ML estimates for real and hypothetical materials (not simulated directly):

VGa₂Sb₂PO₁₂ (space group Cmce, orthorhombic) was studied in ML-r2SCAN+U, where its conduction-band effective mass equals 2.9 mₑ.

Within ML-r2SCAN+U, RbTaMn₂GaO₈ (space group R3, rhombohedral) is found to have a conduction-band effective mass of 3.9 mₑ.

Within ML-DFT (r2SCAN), LiBa4Ta3O12 (space group C2/m) is found to have a conduction-band effective mass of 0.98 mₑ.

Within ML-r2SCAN+rVV10, Rb₄Au₂SbP (space group Amm2, orthorhombic) is found to have a conduction-band effective mass of 0.38 mₑ.

KAg(NO₃)₂ (space group P2₁/c, monoclinic) was studied in ML-DFT (r2SCAN), where its conduction-band effective mass equals 3.1 mₑ.

VMo₂Se₂NO₁₄ (space group Imm2, orthorhombic) was studied in ML-DFT (r2SCAN), where its conduction-band effective mass equals 3.9 mₑ.

Within ML-r2SCAN+U, LaNi₂SbO₆ (space group R3, rhombohedral) is found to have a conduction-band effective mass of 0.48 mₑ.

Within ML-r2SCAN+U, Cr₂Ti₆O₁₅ (space group P1̄, triclinic) is found to have a conduction-band effective mass of 3.2 mₑ.

Within ML-r2SCAN, without spin-orbit coupling, over all directions, Ca₂Si₅N₈ (space group I4̄m2, tetragonal) is found to have a conduction-band effective mass of 0.62 mₑ.

Within ML-DFT (r2SCAN), Rb₂BaPtO₄ (space group I4̄, tetragonal) is found to have a conduction-band effective mass of 14.3 mₑ.

RbCO3 (space group C2/c) was studied in ML-DFT (r2SCAN), where its conduction-band effective mass equals 7.0 mₑ.

Within ML-r2SCAN+U, TlCs₂NiF₈ (space group P2/m, monoclinic) is found to have a conduction-band effective mass of 14.1 mₑ.

Within ML-r2SCAN+U, CaFe₄O₇ (space group P6₃/m, hexagonal) is found to have a conduction-band effective mass of 9.2 mₑ.

Within ML-r2SCAN+rVV10, Fr₂Rb₂YErBr₁₀ (space group P6₃/mcm, hexagonal) is found to have a conduction-band effective mass of 2.8 mₑ.

K₂GeI₂Br₂ (space group I4/mmm, tetragonal) was studied in ML-r2SCAN+rVV10, where its conduction-band effective mass equals 0.28 mₑ.

Within ML-r2SCAN+rVV10, KAgZn₂Cl₆ (space group C2/c, monoclinic) is found to have a conduction-band effective mass of 0.43 mₑ.